Surrogate-model predictions

According to ML-predicted HSE06, the As–La complex (As_S–La_Mo) in 2H-moly disulfide (remark: shallow levels aren't counted) has a transition level ε(-1/-2) measured from the VBM of 1.08 eV.

According to estimated HSE06, the As–Si complex (As_N–Si_Al) in wurtzite aluminium nitride (remark: shallow levels aren't counted) has a transition level ε(+1/-1) measured from the VBM of 5.07 eV.

According to estimated HSE06, Fe on In's site next to O on P's site in zinc-blende InP [F-43m] (remark: shallow levels aren't counted) has a transition level ε(+1/0) measured from the VBM of 0.17 eV.

At the surrogate HSE06 level, F on O's site next to Mo on Hf's site in HfO2 [Pca21] (remark: shallow levels aren't counted) shows a transition level ε(+1/0) measured from the VBM of 4.29 eV.

According to estimated HSE06, Pt on C's site next to Sr on C's site in 4H-SiC [P63mc] (remark: shallow levels aren't counted) has a transition level ε(0/-1) measured from the VBM of 2.11 eV.

At the surrogate HSE06 level, the Ag–Ag complex (Ag_Si–Ag_Si) in diamond cubic elemental silicon [Fd3̄m] (remark: shallow levels aren't counted) shows a transition level ε(0/-1) measured from the VBM of 0.68 eV.

According to surrogate HSE06, F on N's site next to Y on Ga's site in wurtzite GaN [P63mc] (remark: shallow levels aren't counted) has a transition level ε(+2/0) measured from the VBM of 2.54 eV.

At the ML-HSE06 level, the C–Si complex (C_Al–Si_O) in sapphire (aluminum(III) oxide) (remark: shallow levels aren't counted) shows a transition level ε(+5/+3) measured from the VBM of 1.99 eV.

At the surrogate HSE06 level, P on Zr's site next to W on Hf's site in HfZrO4 [Pc] (an ordered alloy) (remark: shallow levels aren't counted) shows a transition level ε(-4/-5) measured from the VBM of 5.25 eV.

At the estimated HSE06 level, the Be–W complex (Be_Zr–W_Zr) in baddeleyite (zirconium(IV) oxide) (remark: shallow levels aren't counted) shows a transition level ε(0/-1) measured from the VBM of 3.47 eV.

According to estimated HSE06, F on O's site next to interstitial Cr in α-quartz SiO2 [P3221] (remark: shallow levels aren't counted) has a transition level ε(+3/+2) measured from the VBM of 1.47 eV.

At the ML-predicted HSE06 level, Sr on In's site next to a vacancy of Ga in CuAu-I ordered InGaAs2 [P-4m2] (an ordered alloy) (remark: shallow levels aren't counted) shows a transition level ε(0/-1) measured from the VBM of 0.06 eV.

According to ML-estimated HSE06, the Cl–Sn complex (Cl_Sb–Sn_Ga) in zinc-blende gallium(III) antimonide (remark: shallow levels aren't counted) has a transition level ε(+1/0) measured from the VBM of 0.66 eV.

At the surrogate HSE06 level, the Na–Y complex (Na_Cu–Y_Cu) in cuprite (red copper oxide) (remark: shallow levels aren't counted) shows a transition level ε(+2/+1) measured from the VBM of 1.27 eV.

According to ML-HSE06, Te on O's site next to interstitial H in rutile GeO2 [P42/mnm] (remark: shallow levels aren't counted) has a transition level ε(+5/+3) measured from the VBM of 0.21 eV.

According to estimated HSE06, As on Zn's site next to interstitial Be in wurtzite ZnO [P63mc] (remark: shallow levels aren't counted) has a transition level ε(+4/+3) measured from the VBM of 0.62 eV.

At the estimated HSE06 level, Sn on Si's site next to Y on Si's site in β-Si3N4 [P63/m] (remark: shallow levels aren't counted) shows a transition level ε(-1/-2) measured from the VBM of 5.41 eV.

At the surrogate HSE06 level, the C–Ta complex (C_Se–Ta_W) in 2H-tungsten(IV) selenide (remark: shallow levels aren't counted) shows a transition level ε(-1/-2) measured from the VBM of 1.09 eV.

At the estimated HSE06 level, the Si–Sn complex (Si_Hf–Sn_Hf) in hafnon (hafnium(IV) silicate) (remark: shallow levels aren't counted) shows a transition level ε(-3/-4) measured from the VBM of 6.07 eV.